## IrRhCaSe6 in No. 163
ML-DFT (r2SCAN) results
magnon bandwidth: 114 meV